Neural-network predictions for real and hypothetical materials.

[ML-DD-RSH-CAM] KTlO2 [R-3m, No. 166], interstitial H (H_i) (remark: further charges may be stable): (+/0) level relative to the valence band maximum = 2.98 eV
[ML-r²SCAN with HSE06 band edges] CaGe2O5 [P-1, No. 2], Tb at the Ca position (Tb_Ca) (remark: further charges may be stable; 4f levels left out): (+/0) level relative to the valence band maximum = 4.54 eV
[ML-r²SCAN+rVV10 with HSE06 band edges] As8H4F3Br [P21/c, No. 14], F vacancy (V_F) (remark: further charges may be stable): (+/0) level relative to the valence band maximum = 0.96 eV
[ML-r²SCAN with HSE06 band edges] AuAsO4 [C2/c], F on As's site (remark: further charges may be stable): (+/0) level relative to the valence band maximum = 1.14 eV
[ML-hybrid DFT (HSE06)] GeO2 [I-42d, No. 122], interstitial H (H_i) (remark: further charges may be stable): (+/0) level relative to the valence band maximum = 4.68 eV
[ML-hybrid DFT (HSE06)] C7H6Cu2I2N2 [P21/c, No. 14], O at the N position (O_N) (remark: further charges may be stable): (+/0) level relative to the valence band maximum = 1.05 eV
[ML-DD-RSH-CAM] CdTh(AsO4)2 [Cm, No. 8], As on the Cd site (As_Cd) (remark: further charges may be stable): (+/0) level relative to the valence band maximum = 5.30 eV
[ML-r²SCAN with HSE06 band edges] AgScS2 [I-42d, No. 122], S on the Sc site (S_Sc) (remark: further charges may be stable): (+/0) level relative to the valence band maximum = 0.75 eV
[ML-DD-RSH-CAM] In2GeS4 [Pnma, No. 62], C at the Ge position (C_Ge) (remark: further charges may be stable): (+/0) level relative to the valence band maximum = 0.53 eV
[ML-r²SCAN+rVV10 with HSE06 band edges] ordered MgTe0.5Se0.5 [P3m1, No. 156], Al at the Mg position (Al_Mg) (remark: further charges may be stable): (+/0) level relative to the valence band maximum = 2.61 eV
[ML-hybrid DFT (HSE06)] CaCdSe2 [R-3m, No. 166], Se on the Ca site (Se_Ca) (remark: further charges may be stable): (+/0) level relative to the valence band maximum = 0.60 eV
[ML-hybrid DFT (HSE06)] Lu3Y13O24 [C2, No. 5], Mg at the Lu position (Mg_Lu) (remark: further charges may be stable): (+/0) level relative to the valence band maximum = 0.66 eV